Surrogate-model predictions

wurtzite GaN in P63mc, complex of substitutional Na on the Ga site and one Co atom in an interstitial position at nearest-neighbour separation
functional: ML-estimated HSE06
remark: shallow levels aren't counted
energy of the +1/0 transition above the valence band top: 1.14 eV

α-Al2O3, Al-site Ni with an adjacent Al vacancy with charge -2
functional: surrogate r2SCAN
migration barrier: 2.48 eV

crystalline InGaZnO4, with Ga and Zn ordered in rows, nearest-neighbor pair of a potassium interstitial and lutetium substituting for gallium
functional: ML-predicted HSE06
pair binding energy for a Fermi level at the conduction band's bottom: 0.12 eV

rutile SnO2 in P42/mnm, Ca on Sn's site next to Mg on Sn's site
functional: ML-HSE06
stabilization energy of the pair in Ca_Sn(-1) + Mg_Sn(0) → Ca_Sn–Mg_Sn(-1): 1.52 eV

m-HfO2, Sr_Hf-Na_i pair
functional: ML-estimated HSE06
neutral-state association energy: 4.66 eV

CoSi2 in Fm-3m, Sc_Si–V_Si pair, fluorite-type
functional: ML-predicted r2SCAN
diffusion barrier: 2.12 eV

ZrO2, Ru in interstitial configuration in the +1 charge state, tetragonal
functional: estimated r2SCAN
activation energy for migration: 2.22 eV

zinc-blende ZnSe, Nb_Zn with a neighbouring V_Zn, q = 0
functional: ML-estimated r2SCAN
migration barrier: 1.68 eV

zinc-blende GaP in No. 216, pair made of the Li interstitial and the vanadium interstitial
functional: ML-estimated HSE06
binding energy (positive if they attract) (Fermi level at mid-gap): -0.1 eV

beta-Ga2O3 in C2/m, Ga_i-Li_i pair
functional: ML-predicted HSE06
binding energy (positive if they attract) (Ga_i(+1) + Li_i(+1) + 2 e⁻ → Ga_i–Li_i(0)): -0.02 eV

zinc-blende BAs, interstitial H atoms carrying total charge -1
functional: surrogate HSE06
migration barrier: 1.16 eV

4H-SiC, Lu substituting for Si next to substitutional P on the Si sublattice
functional: ML-predicted HSE06
complex binding energy, Lu_Si(0) + P_Si(+1) → Lu_Si–P_Si(+1): 0.28 eV

diamond cubic Si in Fd-3m, Sb at a site normally held by Si adjacent to the Zn_Si substitutional defect
functional: ML-predicted HSE06
complex binding energy for total charge 0: 0.87 eV

cubic BN, substitutional Al on the B site as a nearest neighbour of the O interstitial
functional: ML-HSE06
remark: shallow levels aren't counted
0/-2 level relative to the VBM: 3.99 eV

w-AlN, Sc_Al-Y_Al complex
functional: ML-estimated HSE06
binding energy of the complex formed via Sc_Al(0) + Y_Al(0) + e⁻ → Sc_Al–Y_Al(-1): 0.06 eV

bulk 2H-WSe2, single Zr atom replacing W as a nearest neighbour of Mg at a site normally held by W
functional: ML-HSE06
energy gain upon Mg_W(0) + Zr_W(-1) → Mg_W–Zr_W(-1): 0.82 eV